melt-quenched amorphous Se0.35Sb0.26Ge0.19Si0.11S0.09 / ML-r2SCAN+D3 (remark: a learned potential made the glass) / estimated gap without tail states: 1.37 eV
amorphous As86Mg14 oxide / ML-HSE06 hybrid DFT (remark: a learned potential made the glass) / estimated gap with tail states: 4.32 eV
melt-quenched amorphous Si0.44Mg0.41Ti0.15O1.59 / ML-r2SCAN meta-GGA (remark: a learned potential made the glass) / estimated gap with tail states: 3.22 eV
melt-quenched amorphous Ti0.49Sc0.3Al0.17Y0.04O1.75 / ML-r2SCAN meta-GGA (remark: a learned potential made the glass) / estimated gap with tail states: 3.12 eV
melt-quenched amorphous silicon lanthanum scandium oxynitride (Si0.59La0.25Sc0.16O1.154N0.427) / ML-HSE06 hybrid DFT (remark: a learned potential made the glass) / estimated gap with tail states: 4.42 eV
amorphous S94Te6 oxynitride with 7% N / ML-HSE06 hybrid DFT (remark: a learned potential made the glass) / estimated gap with tail states: 4.44 eV
amorphous Ge14As11Si20Te46Se9 / ML-HSE06 hybrid DFT (remark: a learned potential made the glass) / estimated gap without tail states: 1.60 eV
melt-quenched amorphous Te0.64As0.23Ga0.13 / ML-r2SCAN+D3 (remark: a learned potential made the glass) / estimated gap without tail states: 0.99 eV